Estimates, from a fitted model

# ML-estimated static dielectric constant; ML-estimated band gap [eV]; ML-estimated high-frequency dielectric constant
SmIrTaO6: 21.4 0.8 6.1
Al2O2.85S0.15: 9.6 7.1 3.1
In0.85Ga0.15As (#216): 14.9 0.50 12
K3ScO3: 9.8 3.9 2.8
PbAl4O7: 12.4 5.0 3.1
LaMg2O5: 12.5 4.7 3.5
BiH2AsS5: 23.1 1.9 7.1
Cu2FeSbO6: 15.3 1.8 5.2